Compound & Method & Remark & Result \\
\hline
Fm-3m Mg2Sn(111) on P4/nmm BiOCl(001) & ML-r2SCAN+rVV10 with HSE06 band edges & - & valence-band offset (Mg$_2$Sn minus BiOCl) 4.09 eV \\
6H SiC(10-10)/rhombohedral CdCN$_2$(01-12) heterointerface & ML-r2SCAN+rVV10 with HSE06 band edges & - & valence-band offset (SiC minus CdCN$_2$) 0.42 eV \\
tetragonal Zr$_3$GeO$_8$(001)/cubic IrP$_3$(100) heterointerface & ML-r2SCAN+rVV10 with HSE06 band edges & - & valence-band offset (Zr$_3$GeO$_8$ minus IrP$_3$) -4.28 eV \\
I-42d ZnSnAs2(100) on I41/a ZrGeO4(001) & ML-r2SCAN+rVV10 with HSE06 band edges & - & valence-band offset (ZnSnAs$_2$ minus ZrGeO$_4$) 4.28 eV \\
cubic GaAs(111)B/trigonal BaMg$_2$Sb$_2$(0001) heterointerface & ML-r2SCAN+rVV10 with HSE06 band edges & - & valence-band offset (GaAs minus BaMg$_2$Sb$_2$) 0.18 eV \\
P-3m1 SnS2(0001) on F-43m CuI(111)A & ML-r2SCAN+rVV10 with HSE06 band edges & - & valence-band offset (SnS$_2$ minus CuI) -1.60 eV \\
hexagonal Na$_3$Sb(10-10)/cubic PbTe(111) heterointerface, lattice match 3 & ML-r2SCAN+rVV10 with HSE06 band edges & - & valence-band offset (Na$_3$Sb minus PbTe) 0.27 eV \\
cubic AlP(110)/cubic SrO(100) heterointerface & ML-r2SCAN+rVV10 with HSE06 band edges & - & valence-band offset (AlP minus SrO) 1.59 eV \\
P41212 TeO2(101) on Ia-3 Sc2O3(110) & ML-r2SCAN+rVV10 with HSE06 band edges & - & valence-band offset (TeO$_2$ minus Sc$_2$O$_3$) 0.43 eV \\
corundum-type Mg$_4$Nb$_2$O$_9$(0001)/orthorhombic SrCaGe(100) heterointerface & ML-r2SCAN+rVV10 with HSE06 band edges & - & valence-band offset (Mg$_4$Nb$_2$O$_9$ minus SrCaGe) -4.81 eV \\
P-43m Cu3TaS4(110) on R-3c Al2O3(01-12), fit 2 & ML-r2SCAN+rVV10 with HSE06 band edges & - & valence-band offset (Cu$_3$TaS$_4$ minus Al$_2$O$_3$) 2.80 eV \\
Fm-3m CaS(100) on I-4 Cu2ZnSnS4(100) & ML-r2SCAN+rVV10 with HSE06 band edges & - & valence-band offset (CaS minus Cu$_2$ZnSnS$_4$) 0.30 eV \\
cubic KCl(100)/monoclinic YNbO$_4$(22-1) heterointerface & ML-r2SCAN+rVV10 with HSE06 band edges & - & valence-band offset (KCl minus YNbO$_4$) -0.39 eV \\
cubic CaTe(100)/SiO$_2$(110) [I-42d] heterointerface & ML-r2SCAN+rVV10 with HSE06 band edges & - & valence-band offset (CaTe minus SiO$_2$) 4.27 eV \\
trigonal SnSe$_2$(0001)/cubic ZnSe(100) heterointerface & ML-r2SCAN+rVV10 with HSE06 band edges & - & valence-band offset (SnSe$_2$ minus ZnSe) -0.86 eV \\
K₂O(110) on a Cu₂ZnGeS₄(001) substrate & ML-r2SCAN+rVV10 with HSE06 band edges & - & valence-band offset (K$_2$O minus Cu$_2$ZnGeS$_4$) -0.20 eV \\
orthorhombic AlTaO$_4$(010)/grossite CaAl$_4$O$_7$(100) heterointerface & ML-r2SCAN+rVV10 with HSE06 band edges & - & valence-band offset (AlTaO$_4$ minus CaAl$_4$O$_7$) 0.08 eV \\
rhombohedral RbSmO$_2$(0001)/α-CaF$_2$(110) heterointerface, lattice match 2 & ML-r2SCAN+rVV10 with HSE06 band edges & 4f levels left out & valence-band offset (RbSmO$_2$ minus CaF$_2$) 6.07 eV \\
trigonal HfSe$_2$(0001)/cubic AlP(110) heterointerface & ML-r2SCAN+rVV10 with HSE06 band edges & - & valence-band offset (HfSe$_2$ minus AlP) 0.36 eV \\
cubic KCl(110)/hexagonal WS$_2$(0001) heterointerface & ML-r2SCAN+rVV10 with HSE06 band edges & - & valence-band offset (KCl minus WS$_2$) -1.86 eV \\
hexagonal InGaO$_3$(11-20)/sillenite-type Bi$_{12}$SiO$_{20}$(110) heterointerface & ML-r2SCAN+rVV10 with HSE06 band edges & - & valence-band offset (InGaO$_3$ minus Bi$_{12}$SiO$_{20}$) -0.90 eV \\
matlockite-type PbBrF(001)/monoclinic AsS$_2$(100) heterointerface & ML-r2SCAN+rVV10 with HSE06 band edges & - & valence-band offset (PbBrF minus AsS$_2$) -1.53 eV \\
tetragonal Zr$_3$GeO$_8$(001)/hexagonal BaAgSb(0001) heterointerface, lattice match 2 & ML-r2SCAN+rVV10 with HSE06 band edges & - & valence-band offset (Zr$_3$GeO$_8$ minus BaAgSb) -5.34 eV \\
monoclinic In$_2$Ge$_2$O$_7$(110)/cubic HfO$_2$(110) heterointerface & ML-r2SCAN+rVV10 with HSE06 band edges & - & valence-band offset (In$_2$Ge$_2$O$_7$ minus HfO$_2$) -0.84 eV \\
cubic CaS(100)/antifluorite Na$_2$Te(111) heterointerface & ML-r2SCAN+rVV10 with HSE06 band edges & - & valence-band offset (CaS minus Na$_2$Te) -0.63 eV \\
tetragonal Sr$_3$Ti$_2$O$_7$(001)/orthorhombic perovskite BaTiO$_3$(100) heterointerface & ML-r2SCAN+rVV10 with HSE06 band edges & - & valence-band offset (Sr$_3$Ti$_2$O$_7$ minus BaTiO$_3$) -0.07 eV \\
Pnma Ca3SiO(001) on P63/mmc BN(0001) & ML-r2SCAN+rVV10 with HSE06 band edges & - & valence-band offset (Ca$_3$SiO minus BN) 4.93 eV \\
orthorhombic SnWO$_4$(010)/tetragonal Ga$_2$AsP(100) [zincblende (110)] heterointerface & ML-r2SCAN+rVV10 with HSE06 band edges & - & valence-band offset (SnWO$_4$ minus Ga$_2$AsP) -0.75 eV \\
cubic GaAs(110)/rhombohedral Al$_6$Ge$_5$(10-11) heterointerface & ML-r2SCAN+rVV10 with HSE06 band edges & - & valence-band offset (GaAs minus Al$_6$Ge$_5$) -0.29 eV \\
rhombohedral KNdS$_2$(10-14)/tetragonal FeGa$_3$(101) heterointerface & ML-r2SCAN+rVV10 with HSE06 band edges & 4f levels left out & valence-band offset (KNdS$_2$ minus FeGa$_3$) -1.75 eV \\
hexagonal MoTe$_2$(0001)/hexagonal MoSe$_2$(0001) heterointerface & ML-r2SCAN+rVV10 with HSE06 band edges & - & valence-band offset (MoTe$_2$ minus MoSe$_2$) 0.16 eV \\
R-3m Bi2Te2S(0001) on P3221 SiO2(10-11), fit 2 & ML-r2SCAN+rVV10 with HSE06 band edges & - & valence-band offset (Bi$_2$Te$_2$S minus SiO$_2$) 3.71 eV \\